ML-r2SCAN with HSE06's shift gives non-crystalline aluminum lanthanum oxide (Al₀.₅₇La₀.₄₃O₁.₅) (remark: a learned potential made the glass; this method failed a lab check) a predicted Tauc gap of 5.78 eV.

ML-hybrid DFT (HSE06) predicts that the (100) surface of NaFe(SO4)F·2H2O (P21/m) (from the bulk band edges) has an ionization energy of 5.49 eV.